Machine-learning estimates, not calculations

IGZO (P2/m, no. 10), Be–Cd defect pair (Be_i–Cd_Zn), ordered arrangement of the alloy atoms / surrogate DFT-HSE06 / association energy for Cd_Zn^× + Be_i^•• -> (Cd_Zn–Be_i)^•• (energy cost of separating the pair): 0.11 eV
BN (F-43m), Cd migration by the vacancy mechanism, zinc-blende, on B's site, paired with a vacancy of B, charge -4 / estimated DFT-HSE06 / migration barrier: 3.29 eV
tetragonal rutile tin dioxide, Si–Ge defect pair (Si_Sn–Ge_Sn) / ML-DFT-HSE06 / association energy for E_F = E_v + E_g/2 (energy cost of separating the pair): 0.06 eV
beta-Ga2O3 (C2/m), S on O's site next to interstitial N / surrogate DFT-HSE06 (remark: shallow levels aren't counted) / (5+/3+) CTL above the VBM: 0.87 eV
silicon, Cl–Au defect pair (Cl_i–Au_Si) / ML-DFT-HSE06 / association energy for Au_Si′ + Cl_i^• -> (Au_Si–Cl_i)^× (energy cost of separating the pair): 1.25 eV
monoclinic ZrO2 (P21/c), Mg on Zr's site next to S on O's site / estimated DFT-HSE06 / association energy for Mg_Zr^× + S_O^•••••• -> (Mg_Zr–S_O)^•••••• (energy cost of separating the pair): 3.28 eV
indium phosphide, vanadium interstitial migration, neutral / ML-DFT-HSE06 / migration barrier: 1.03 eV
rutile germanium dioxide, Na–Mg defect pair (Na_Ge–Mg_Ge) / ML-DFT-HSE06 (remark: shallow levels aren't counted) / (+/0) CTL above the VBM: 0.56 eV
tungstenite (tungsten disulfide) (P6_3/mmc, no. 194), Cr–Mg defect pair (Cr_i–Mg_W) / estimated DFT-HSE06 / association energy for Mg_W′′ + Cr_i^•• -> (Mg_W–Cr_i)^× (energy cost of separating the pair): 2.55 eV
silicon carbide (P6_3mc, no. 186), v_C-mediated In_C diffusion, 4H, +1 charge state / ML-predicted DFT-r2SCAN / migration barrier: 6.54 eV
cubic indium oxide, vanadium in an interstitial position next to a missing In atom / ML-DFT-HSE06 (remark: shallow levels aren't counted) / (2+/+) CTL above the VBM: 0.84 eV
β-silicon nitride, vanadium in an interstitial position next to Zr replacing Si / estimated DFT-HSE06 (remark: shallow levels aren't counted) / (2-/3-) CTL below the CBM: 0.13 eV